# Properties predicted by machine learning for known or invented materials (not first-principles results)

When Ge₂N₃H (Cmc2₁, orthorhombic) is calculated with ML-r2SCAN+rVV10, the Tr(κ_L)/3 of the isotopically pure material at 300 K (BTE, r2SCAN functional) is 38 W/mK.